Rough figures, taken from calculations and perturbed at random.

At the approximate HSE06 + spin-orbit coupling level, the valence band lineup (Hg$_{0.1875}$Zn$_{0.8125}$S$_{0.5625}$Se$_{0.4375}$ measured from Zn$_{0.5}$Mg$_{0.5}$S$_{0.75}$Se$_{0.1875}$Te$_{0.0625}$) for the Hg$_{0.1875}$Zn$_{0.8125}$S$_{0.5625}$Se$_{0.4375}$–Zn$_{0.5}$Mg$_{0.5}$S$_{0.75}$Se$_{0.1875}$Te$_{0.0625}$ heterointerface, coherently strained to (110)-oriented Zn$_{0.625}$Cd$_{0.375}$S is about 0.14 eV.
Property: barrier height Φ$_{Bp}$; system: the LaSb(100) [Fm$\bar{3}$m]/BaSiF$_{6}$(11$\bar{2}$0) [R$\bar{3}$m] interface (remark: this method failed a lab check: a barrier's change between two metals on one substrate); approximate r²SCAN+rVV10 with HSE06 band edges value: 6.93 eV.
Applied to Ga substituting for Ge or Si at the Si$_{0.75}$Ge$_{0.25}$/Si(110) heterointerface (areal density 1.19 × 10¹⁴ cm⁻²) (remark: the alloy is an ordered stand-in), approximate r2SCAN meta-GGA gives the solute partitioning energy from silicon into Si$_{0.75}$Ge$_{0.25}$ as about -0.08 eV.
The entry for a SiH/Cu$_{2}$WS$_{4}$ heterobilayer (remark: this method failed a lab check: barrier for holes) records the approximate r²SCAN+rVV10 with HSE06 band edges valence band lineup (Cu$_{2}$WS$_{4}$ measured from SiH) as -0.5 eV.
For H as an interstitial at the interface of Al0.25Ga0.75As on GaAs(001) (1.56×10¹⁴ per cm²), approximate HSE06 hybrid DFT gives the dopant energy in bulk Al$_{0.25}$Ga$_{0.75}$As relative to bulk GaAs as about -0.15 eV.
Estimated valence band lineup (MoTe$_{2}$ measured from PtSSe) for a PtSSe/MoTe$_{2}$ heterobilayer (remark: this method failed a lab check: barrier for holes) (approximate r²SCAN+rVV10 with HSE06 band edges): 0.8 eV.
Q: What is the approximate HSE06 hybrid DFT E$_{m}$ (3D) for Mn$_{i}$ diffusion in corundum Al$_{2}$O$_{3}$ (R$\bar{3}$c, q = +3, unpaired electrons: 2) (remark: If the spin changes on the way, to 4 unpaired electrons, the barrier in r2SCAN could be as low as 2.45 eV; In HSE06 the form with 4 unpaired electrons is 0.11 eV lower, and its own barrier is 2.27 eV)? A: about 3.33 eV.
The approximate HSE06 hybrid DFT E$_{b}$ (neutral defects, positive = bound) for a substitutional zinc impurity at the tin site adjacent to interstitial hydrogen in cassiterite (SnO$_{2}$) is 2.85 eV.
Modelling a (20-21) grain boundary in Ru with O in hole 1 and C in hole 3 and O for its roomy atom with approximate r²SCAN (Ansatz, relaxing), one finds that the segregation energy normalized by the number of defects is about -1.25 eV.
Evaluating the change in n-type Schottky barrier height for the indium dopant replacing silicon at site 4 of atomic plane 4 (coordinated by 4 Si) at the interface between silicon and amorphous Ti$_{0.50}$Si$_{0.50}$, sample 9 with approximate HSE06 + spin-orbit coupling gives 0.65 eV.
Turning to a substitutional chlorine impurity at the oxygen site adjacent to a vacancy on the oxygen sublattice in monoclinic ZrO$_{2}$ (P2$_{1}$/c), the approximate HSE06 hybrid DFT E$_{b}$ (Cl$_{O}^{0}$ + V$_{O}^{0}$ ⇌ (Cl$_{O}$-V$_{O}$)$^{0}$, positive = bound) amounts to -0.01 eV.
Note on Si on B's site next to a vacancy of B in h-BN (P63/mmc) (remark: v_B can rearrange into a lower defect): E$_{b}$ (neutral defects, positive = bound) with approximate HSE06 hybrid DFT is 4.71 eV.
For a substitutional germanium impurity at the silicon site adjacent to a substitutional phosphorus impurity at the silicon site in beta-Si$_{3}$N$_{4}$ (remark: Ge_Si–P_Si(-3) has rearranged away from the named sites; some electrons of Ge_Si–P_Si(-3) may be the host's own; Ge_Si–P_Si(-5) has rearranged away from the named sites; some electrons of Ge_Si–P_Si(-5) may be the host's own; Ge_Si–P_Si(-5) may not be converged), approximate PBE0 gives the ε(3−/5−) − E$_{v}$ as about 5.37 eV.
Checked the approximate r2SCAN meta-GGA most negative segregation energy for Sr solute in hcp Co at 800 K and got -2.1 eV.
